Surrogate-model predictions

compound & theory & remark & result \\
\hline
CuScO$_2$(11$\bar{2}$2) (P6$_3$/mmc)/PdSe$_2$(001) (Pbca) junction & ML-estimated r²SCAN+rVV10 & - & work per unit area to separate the interface into two free surfaces 0.81 J m-2 \\
Na(110)–V$_2$C(111) (ζ-Fe2N structure) interface & ML-estimated r²SCAN+rVV10 & this method has passed no lab check, and failed one on pairs that react & reversible work per unit area to separate the interface into two free surfaces 1.23 J m-2 \\
Pt$_3$Ge(101) (I4/mcm)/BaMoO$_3$(100) (Pm$\bar{3}$m) junction & ML-estimated r²SCAN+rVV10 & - & work per unit area to separate the interface into two free surfaces 1.75 J m-2 \\
Ca(001) on Nb-ended NbB2(0001) (aluminium diboride structure) & ML-estimated r²SCAN+rVV10 & this method has passed no lab check, and failed one on pairs that react & reversible work per unit area to separate the interface into two free surfaces 2.03 J m-2 \\
YGa$_2$(11$\bar{2}$0) (P6/mmm)/FePt(001) (P4/mmm) junction & ML-estimated r²SCAN+rVV10 & - & work per unit area to separate the interface into two free surfaces 3.66 J m-2 \\
P4/nmm ZrS(001) on Fm-3m ThN(100) & ML-estimated r²SCAN+rVV10 & - & work per unit area to separate the interface into two free surfaces 1.72 J m-2 \\
Ti$_6$Ge$_5$(010) (Ibam)/YSi$_2$(10$\bar{1}$1) (P6/mmm) junction & ML-estimated r²SCAN+rVV10 & - & work per unit area to separate the interface into two free surfaces 2.34 J m-2 \\
Ru(10$\bar{1}$0) (P6$_3$/mmc)/ZrB$_2$(11$\bar{2}$0) (P6/mmm) junction & ML-estimated r²SCAN+rVV10 & - & work per unit area to separate the interface into two free surfaces 4.82 J m-2 \\
YOF(01$\bar{1}$2) (R$\bar{3}$m)/Sb$_2$Te$_3$(0001) (R$\bar{3}$m) junction & ML-estimated r²SCAN+rVV10 & - & work per unit area to separate the interface into two free surfaces 0.29 J m-2 \\
ScPd$_3$(110) (Pm$\bar{3}$m)/ZrMo$_2$(100) (Fd$\bar{3}$m) junction & ML-estimated r²SCAN+rVV10 & - & work per unit area to separate the interface into two free surfaces 4.39 J m-2 \\
P-6m2 MoP(0001) on Pm-3m Ca3PN(110) & ML-estimated r²SCAN+rVV10 & this method failed a lab check: work of separation & work per unit area to separate the interface into two free surfaces 1.36 J m-2 \\
In(101)–Ti$_2$N(111) (anti-rutile structure) interface & ML-estimated r²SCAN+rVV10 & this method has passed no lab check, and failed one on pairs that react & reversible work per unit area to separate the interface into two free surfaces 1.85 J m-2 \\
P4/mmm PdHg(101) on Pnma AlO2H(100) & ML-estimated r²SCAN+rVV10 & this method failed a lab check: work of separation & work per unit area to separate the interface into two free surfaces 0.36 J m-2 \\
Sb(0001)–ZrSiO$_4$(101) (zircon structure) interface & ML-estimated r²SCAN+rVV10 & this method failed a lab check: a work of adhesion's change between two substrates & reversible work per unit area to separate the interface into two free surfaces 0.42 J m-2 \\
PrCd(100) (Pm$\bar{3}$m)/LuRh$_2$(111) (Fd$\bar{3}$m) junction & ML-estimated r²SCAN+rVV10 & - & work per unit area to separate the interface into two free surfaces 3.69 J m-2 \\
Fm-3m Cu(100) on P4/mmm MnPt(001) & ML-estimated r²SCAN+rVV10 & - & work per unit area to separate the interface into two free surfaces 3.46 J m-2 \\